Provenance: each value below was estimated by a machine-learned model emulating the named method, and none was calculated or measured. Some random noise has been added.

Method: surrogate HSE06; property: Eb (neutral pair from neutral constituents, positive means attraction); structure: a Sn–Ta defect pair (Sn_Si–Ta_i) in diamond cubic silicon; value: about 0.5 eV.
Going by surrogate HSE06, the interstitial trapping energy (energy before capture minus energy after, neutral charge states throughout) for a dopant-vacancy complex of composition C4V in diamond cubic Si (Fd-3m) with one Au atom in an interstitial position attached should be about 3.8 eV.
System: Y on Ge's site next to interstitial Sc in zinc-blende SiGe (F-43m, an ordered alloy); functional: surrogate HSE06; binding energy for neutral pair from neutral constituents (energy released on pairing): 2.4 eV.
Within the surrogate HSE06 approximation, the binding energy (positive if they attract) (between neutral defects) for a Ti interstitial next to a substitutional S dopant in Si takes the value 1.4 eV.
When the Mo_i defect held at the dopant-decorated vacancy S3V in α-germanium is treated with surrogate HSE06, the interstitial binding energy (relative to the existing neutral cluster and a distant neutral interstitial, positive if bound) is 2.1 eV.
In the case of Hf_Si–Pt_i in zinc-blende Si0.5Ge0.5 (No. 216, an ordered alloy), the binding energy (positive if they attract) (between neutral defects) from surrogate HSE06 is about 1.42 eV.
Within surrogate HSE06, the trap binding energy (last interstitial only, all species neutral, positive if trapped) for a single vanadium interstitial held at a vacancy decorated with four Se on adjacent substitutional sites in Si comes to about 0.7 eV.
Modelling a defect pair of a substitutional Nb atom and interstitial O in diamond cubic silicon (No. 227) with surrogate HSE06, one finds that the association energy (energy cost of separating the pair) for neutral defects is 1.55 eV.
When a vacancy of Ge next to interstitial Pd in diamond-cubic Ge (Fd-3m) is treated with surrogate HSE06, the binding energy (positive if they attract) (between neutral defects) is 2.8 eV.
The surrogate HSE06 prediction for the overall binding energy of a vacancy decorated with three C and one P on adjacent substitutional sites in silicon-I (remark: all defects neutral) is 3.4 eV.
The surrogate HSE06 data give the capture energy (drop in energy on adding one neutral interstitial to the neutral cluster) for Ge containing Mo at an interstitial site attached to the N4V complex as 1.8 eV.
Q: What is the surrogate HSE06 binding energy (positive if they attract) (between neutral defects) for Bi on Si's site next to Sr on Si's site in zinc-blende SiGe (F-43m, an ordered alloy)? A: 1.3 eV.
Turning to the Mg-Nb pair (Mg_Ge–Nb_i) in zinc-blende Si0.5Ge0.5 (long-range-ordered alloy), the surrogate HSE06 binding energy (positive if they attract) (between neutral defects) amounts to 2.2 eV.
Using surrogate HSE06, we find that the association energy (> 0 is attractive) for neutral pair from neutral constituents for a C–Li defect pair (CGe–LiGe) in diamond-cubic germanium (Fd-3m) is 1.2 eV.
For interstitial Au attached to a vacancy with one P on neighbouring lattice sites in diamond-cubic germanium (remark: all defects neutral), the incremental interstitial binding energy at the surrogate HSE06 level of theory is about 4.3 eV.
Note that the surrogate HSE06 association energy (energy cost of separating the pair) for neutral pair from neutral constituents for a substitutional Bi impurity at the Ge site neighboring a W interstitial defect in zinc-blende Si₀.₅Ge₀.₅ (F4̄3m, an ordered alloy) is about 0.27 eV.
Surrogate HSE06 Eb (neutral defects, > 0 is attractive) for Li on Ge's site next to Y on Ge's site in diamond-cubic Ge (Fd-3m): 2.6 eV.
